Surrogate-model predictions

We ran ML-r2SCAN+rVV10 on YOBr (Pmmn) (at 300 K) and found that its isotopically pure lattice thermal conductivity is 5.0 W/m-K.